Values estimated by a neural network:

KLiS in P4/nmm; ML-r2SCAN+rVV10; transverse speed of sound 3.11 km/s
Ag3AsS4 (010) surface in Pmn21; ML-r²SCAN; predicted band gap at the surface 0.80 eV